Learned estimates of DFT results:

With ML-r2SCAN and r2SCAN+rVV10, we obtain for monoclinic MgIn10Se10S6 (C2/m) an electronic part of the relative permittivity (εel) of 8.1.
With ML-r2SCAN+rVV10, we obtain for a-Hf-Al-Ba-O (cation ratio Hf:Al:Ba = 71:21:8) (remark: a learned potential made the glass) a density of 7.99 g/cm3.